{"compound": "Cu(100)–ML Bi2Se3 interface", "method": "ML-r²SCAN+rVV10 with HSE06 band edges", "remark": "this method failed a lab check", "n-type SBH [eV]": -0.80}